Surrogate-model predictions

Within surrogate HSE06, Al on Si's site next to Sr on Si's site in 4H-SiC is found to have a binding energy (positive if they attract) (Al_Si(-1) + Sr_Si(0) → Al_Si–Sr_Si(-1)) of 0.25 eV.
Within ML-estimated HSE06, B on the Al sublattice as a nearest neighbour of one N atom in an interstitial position in alpha-Al2O3 (R-3c) (remark: shallow levels aren't counted) is found to have a ε(+2/+1) referenced to the valence band edge of 1.79 eV.
Within ML-estimated HSE06, a Ni atom at an interstitial site beside P substituting for Ga in wurtzite GaN (P63mc) is found to have an energy gain upon P_Ga(+2) + Ni_i(+1) → P_Ga–Ni_i(+3) of -1 eV.
P substituting for Cd next to Sc replacing a Cd atom in zinc-blende CdTe was studied in estimated HSE06, where its binding energy (positive if they attract) (P_Cd(-1) + Sc_Cd(+1) → P_Cd–Sc_Cd(0)) equals 0.46 eV.
A Nb atom occupying a Hf site paired with interstitial Li in monoclinic HfO2 was studied in ML-HSE06 (remark: shallow levels aren't counted), where its transition level below conduction band (0/-1) equals 0.09 eV.
B on Ge's site next to interstitial N in zinc-blende SiGe (F-43m) (an ordered alloy) was studied in surrogate HSE06, where its neutral complex dissociation energy equals 1.23 eV.
Within estimated HSE06, a Hf atom occupying a Si site paired with Zr substituting for Si in β-Si3N4 is found to have a fixed-charge binding energy for Hf_Si(0) + Zr_Si(0) → Hf_Si–Zr_Si(0) of 0.03 eV.
A single Ni interstitial as a nearest neighbour of one K atom in place of a host Zr atom in monoclinic ZrO2 was studied in ML-predicted HSE06, where its complex binding energy with E_F at the host's own trapped hole's level equals -0.32 eV.
Within ML-HSE06, a complex of Cd in place of one B atom and substitutional Lu on the B sublattice in h-BN (remark: shallow levels aren't counted) is found to have a ε(+1/0) referenced to the valence band edge of 1.17 eV.
The 0 state of the Ge interstitial in Cu2O (cuprite) was studied in ML-r2SCAN, where its rate-limiting migration barrier equals 0.52 eV.
The nearest-neighbour pair of the Si_Hf substitutional defect and an interstitial Cu atom in Hf0.5Zr0.5O2 in hafnia's polar orthorhombic form, with Hf and Zr in alternate (001) planes was studied in ML-predicted HSE06, where its binding energy for Si_Hf(+1) + Cu_i(+2) → Si_Hf–Cu_i(+3) equals 0.81 eV.
A complex of Ga replacing an As atom and Zr at a Ga site in zinc-blende GaAs was studied in ML-HSE06 (remark: shallow levels aren't counted), where its transition level for 0/-1 relative to the VBM equals 0.42 eV.